| Compound | Symmetry | Method | Ionisation energy [eV] |
|---|---|---|---|
| (0001)-oriented Be(OH)I surface | P-3m1, #164 | ML-r²SCAN+rVV10 | 5.65 |